Estimates for ideal, clean interfaces

| crystal | theory | remark | result |
|---|---|---|---|
| β-NaN₃(01-12) covered by orthorhombic Cu₃Sn(001) | surrogate r2SCAN+rVV10 | this method failed a lab check: work of separation | work of interfacial separation 0.37 J m-2 |
| Pnma Cr3C(001) on Im-3m W(100) | surrogate r2SCAN+rVV10 | - | work of interfacial separation 6.02 J m-2 |
| tetragonal Mo₂B(001) covered by C15 NdPt₂(100) | surrogate r2SCAN+rVV10 | - | work of interfacial separation 4.17 J m-2 |
| rhombohedral RbNdSe₂(10-11) covered by β-Mo₂N(001) | surrogate r2SCAN+rVV10 | this method failed a lab check: work of separation | work of interfacial separation 0.93 J m-2 |
| tetragonal Th₂N₂Te(103) covered by rhombohedral RbHoS₂(10-14) | surrogate r2SCAN+rVV10 | - | work of interfacial separation 1.04 J m-2 |
| tetragonal HfH₂(101) covered by tetragonal CuAu(101) | surrogate r2SCAN+rVV10 | - | work of interfacial separation 2.48 J m-2 |
| monoclinic SrGa₄O₇(100) covered by palmierite-type Sr₃V₂O₈(0001) | surrogate r2SCAN+rVV10 | - | work of interfacial separation 2.03 J m-2 |
| I4/m Nb4N5(001) on I-43d Cu15Si4(100) | surrogate r2SCAN+rVV10 | - | work of interfacial separation 1.96 J m-2 |
| cubic TaC(100) covered by cubic YMg(111) | surrogate r2SCAN+rVV10 | - | work of interfacial separation 2.17 J m-2 |
| 4H SiC(10-10) covered by tetragonal TiH₂(101) | surrogate r2SCAN+rVV10 | this method failed a lab check: work of separation | work of interfacial separation 2.59 J m-2 |
| Au(111) in contact with TaN-ended Ta₂N(−12−11) | surrogate r2SCAN+rVV10 | this method has passed no lab check, and failed one on pairs that react | work of separation (WoS) 3.11 J m-2 |
| orthorhombic PdGe(111) covered by CsCl-type SmRh(110) | surrogate r2SCAN+rVV10 | - | work of interfacial separation 2.68 J m-2 |
| tetragonal LaOCl(001) covered by orthorhombic AuSn₄(010) | surrogate r2SCAN+rVV10 | this method failed a lab check: work of separation | work of interfacial separation 0.25 J m-2 |
| cubic VH₂(110) covered by hexagonal NiAs(10-10) | surrogate r2SCAN+rVV10 | - | work of interfacial separation 1.89 J m-2 |
| tetragonal CrO₂(100) covered by cubic HfN(100) | surrogate r2SCAN+rVV10 | - | work of interfacial separation 3.54 J m-2 |
| tetragonal SrMoO₄(001) covered by fcc Pt(100) | surrogate r2SCAN+rVV10 | this method failed a lab check: work of separation | work of interfacial separation 0.9 J m-2 |
| cubic MgPd(100) covered by C15 ScNi₂(110) | surrogate r2SCAN+rVV10 | - | work of interfacial separation 3.57 J m-2 |
| Zn(0001) in contact with N-ended Ta₂N(11−21) | surrogate r2SCAN+rVV10 | this method has passed no lab check, and failed one on pairs that react | work of separation (WoS) 1.36 J m-2 |
| hexagonal Ta₂GaC(0001) covered by fluorite-type NiSi₂(111) | surrogate r2SCAN+rVV10 | - | work of interfacial separation 3.95 J m-2 |
| hexagonal TaS₂(0001) covered by tetragonal Pt₃Ge(101) | surrogate r2SCAN+rVV10 | - | work of interfacial separation 1.81 J m-2 |
| rhombohedral Ba₂PCl(0001) covered by cubic AlAs(111)A | surrogate r2SCAN+rVV10 | - | work of interfacial separation 0.47 J m-2 |
| hexagonal CdS(10-10) covered by wurtzite CuI(10-10) | surrogate r2SCAN+rVV10 | - | work of interfacial separation 0.68 J m-2 |
| monoclinic Ag₂SiS₃(001) covered by cubic LaTe(100) | surrogate r2SCAN+rVV10 | this method failed a lab check: work of separation | work of interfacial separation 0.96 J m-2 |
| cubic BaS(100) covered by hexagonal TaSi₂(10-10) | surrogate r2SCAN+rVV10 | this method failed a lab check: work of separation | work of interfacial separation 1.08 J m-2 |